Rough figures, taken from calculations and perturbed at random

compound  symmetry  system  method  remark  result
α-SnO  P4/nmm  vacancy on the O sublattice next to a single N atom replacing O  approximate HSE06  -  complex binding energy for total charge +1 1.57 eV
wurtzite GaN  -  As substituting for N immediately neighbouring a vacant Ga site  approximate HSE06  As_N–v_Ga(0) can rearrange into a lower defect; As_N–v_Ga can rearrange into a lower defect  binding energy for As_N(0) + v_Ga(0) → As_N–v_Ga(0) 3.99 eV
hafnon (HfSiO4)  -  vacant O site beside P in place of one Si atom  approximate HSE06  -  defect-pair binding energy for P_Si(-1) + v_O(-2) → P_Si–v_O(-3) 2.01 eV
diamond cubic Si  Fd-3m  first-neighbour pair formed by the Sb_Si substitutional defect and one Pt atom in place of a host Si atom  approximate HSE06  -  fixed-charge binding energy for Pt_Si(0) + Sb_Si(+1) → Pt_Si–Sb_Si(+1) 0.2 eV
orthorhombic Si2N2O  -  O on N's site next to a vacancy of Si  approximate HSE06  O_N–v_Si can rearrange into a lower defect; v_Si(-3) may not be converged; v_Si can rearrange into a lower defect  energy released by the reaction O_N(+1) + v_Si(-3) → O_N–v_Si(-2) 4.42 eV
SiGe, ordered as zinc blende (the real alloy is random)  -  C at a site normally held by Si with one O atom in an interstitial position as its nearest neighbour  approximate HSE06  C_Si–O_i(0) can rearrange into a lower defect; C_Si(0) can rearrange into a lower defect  equilibrium binding energy at the conduction band's bottom 0.16 eV
4H-SiC  -  nearest-neighbor pair of N replacing a C atom and a Be_Si substitution  approximate HSE06  -  pair binding energy at total charge 0 0.75 eV